# A fitted model's guesses for known or invented materials (not first-principles results)

We ran ML-r2SCAN shifted to the HSE06 gap on RbGa(CO3)2 (R-3, #148) and found that its n⊥c (λ = 589 nm) is 1.7.
We ran ML-r2SCAN+U shifted to the HSE06 gap on BaMgSe2 (R-3m, #166) and found that its n⊥c (λ = 589 nm) is 2.5.
When Ni3B7O13F (R3c, #161) is calculated with ML-r2SCAN shifted to the HSE06 gap, the n⊥c (λ = 589 nm) is 1.7.
We ran ML-r2SCAN+rVV10 shifted to the HSE06 gap on CaZnSnSe4 (I-4) and found that its n⊥c (λ = 589 nm) is 2.7.
We ran ML-r2SCAN shifted to the HSE06 gap+SOC on KLiZnPo2 (I-4m2, #119) and found that its n⊥c (λ = 589 nm) is 3.1.
When KTl2UBr6 (R3, #146) is calculated with ML-r2SCAN+U+rVV10 shifted to the HSE06 gap, the n⊥c (λ = 589 nm) is 1.9.
When K2(SH)Br (P4/nmm, #129) is calculated with ML-r2SCAN+rVV10 shifted to the HSE06 gap, the n⊥c (λ = 589 nm) is 1.7.
We ran ML-r2SCAN+rVV10 shifted to the HSE06 gap on PuI2Br (P-4, #81) and found that its n⊥c (λ = 589 nm) is 2.2.
When Gd6TeO12 (P6/m, #175) is calculated with ML-r2SCAN shifted to the HSE06 gap, the n⊥c (λ = 589 nm) is 2.0.
When Li4Ce2MgHgS8 (I-42m) is calculated with ML-r2SCAN+rVV10 shifted to the HSE06 gap, the n⊥c (λ = 589 nm) is 3.1.
We ran ML-r2SCAN+rVV10 shifted to the HSE06 gap on Cs5AuP2 (P63/mmc, #194) and found that its n⊥c (λ = 589 nm) is 2.7.
When Sr4HfTi3O12 (P3m1, #156) is calculated with ML-r2SCAN shifted to the HSE06 gap, the n⊥c (λ = 589 nm) is 2.2.
We ran ML-r2SCAN shifted to the HSE06 gap+SOC on Cs2Ba2SbP (P4mm) and found that its n⊥c (λ = 589 nm) is 3.1.
We ran ML-r2SCAN shifted to the HSE06 gap on Na2ReF6 (P-3m1, #164) and found that its n⊥c (λ = 589 nm) is 1.5.
When YAlTeO6 (P-31c, #163) is calculated with ML-r2SCAN shifted to the HSE06 gap, the n⊥c (λ = 589 nm) is 1.8.
When InPuTe2 (R-3m, #166) is calculated with ML-r2SCAN+rVV10 shifted to the HSE06 gap, the n⊥c (λ = 589 nm) is 3.6.
When Cu2CdSnTe4 (I-42m, #121) is calculated with ML-r2SCAN+rVV10 shifted to the HSE06 gap, the n⊥c (λ = 589 nm) is 3.1.
When CsSrBiBr6 (P-31c, #163) is calculated with ML-r2SCAN shifted to the HSE06 gap+SOC, the n⊥c (λ = 589 nm) is 2.0.
We ran ML-r2SCAN+rVV10 shifted to the HSE06 gap on Sr3GeBr8 (R-3m, #166) and found that its n⊥c (λ = 589 nm) is 2.0.
When BaCu(HfO3)F2 (P63/m) is calculated with ML-r2SCAN shifted to the HSE06 gap, the n⊥c (λ = 589 nm) is 1.9.
When Rb2S (P63/mmc, #194) is calculated with ML-r2SCAN+rVV10 shifted to the HSE06 gap, the n⊥c (λ = 589 nm) is 2.0.
We ran ML-r2SCAN+U shifted to the HSE06 gap on LuFeTeO6 (P-31c, #163) and found that its n⊥c (λ = 589 nm) is 2.0.
We ran ML-r2SCAN+rVV10 shifted to the HSE06 gap on GdI3 (P-31m, #162) and found that its n⊥c (λ = 589 nm) is 2.2.
When Zn3FeCr8Se16 (R3m) is calculated with ML-r2SCAN shifted to the HSE06 gap, the n⊥c (λ = 589 nm) is 3.4.
We ran ML-r2SCAN shifted to the HSE06 gap on Th3PN3 (R-3, #148) and found that its n⊥c (λ = 589 nm) is 3.2.
When SrTi6Ni2Ir2O20 (P42nm, #102) is calculated with ML-r2SCAN+U shifted to the HSE06 gap, the n⊥c (λ = 589 nm) is 2.7.
When ScAl(BO3)2 (R-3, #148) is calculated with ML-r2SCAN shifted to the HSE06 gap, the n⊥c (λ = 589 nm) is 1.8.
We ran ML-r2SCAN shifted to the HSE06 gap on ScGe2TaO8 (I-4m2, #119) and found that its n⊥c (λ = 589 nm) is 2.0.
When LiTlNiF6 (P-31c) is calculated with ML-r2SCAN+U shifted to the HSE06 gap, the n⊥c (λ = 589 nm) is 1.6.
We ran ML-r2SCAN shifted to the HSE06 gap on Ta3AsP6O24 (R3, #146) and found that its n⊥c (λ = 589 nm) is 1.8.
We ran ML-r2SCAN shifted to the HSE06 gap on RbGaSe2O8 (P-3m1, #164) and found that its n⊥c (λ = 589 nm) is 1.7.
When Cs2CaCl4 (P63mc, #186) is calculated with ML-r2SCAN shifted to the HSE06 gap, the n⊥c (λ = 589 nm) is 1.6.